Estimated by a model fitted to DFT

According to ML-r2SCAN+rVV10, Ti5Te4(110) on top of TaN(10-10) [P-6m2] has a work of separation of 1.2 J m⁻².
According to ML-r2SCAN+rVV10, P4/mmm FePt(001) on Pnma SrY2O4(100) (remark: this method failed a lab check: work of separation) has a work of separation of 0.7 J m⁻².
According to ML-r2SCAN+rVV10, Au(001) on ScN(001) (rock salt structure) (remark: this method failed its lab check) has a work of separation of 1.4 J m⁻².
According to ML-r2SCAN+rVV10, HgIn(10-14) on top of ScVO4(110) (remark: this method failed a lab check: work of separation) has a work of separation of 0.5 J m⁻².
At the ML-r2SCAN+rVV10 level, Im-3m W(110) on Fm-3m NbC(100) shows a work of separation of 4 J m⁻².
According to ML-r2SCAN+rVV10, Pd3Sn(111) on top of PtSe2(0001) has a work of separation of 1.1 J m⁻².
According to ML-r2SCAN+rVV10, F-43m GaAs(110) on Pnnm FeSe2(010) has a work of separation of 0.6 J m⁻².
According to ML-r2SCAN+rVV10, NaTlO2(10-14) on top of CoAl2O4(110) has a work of separation of 1.1 J m⁻².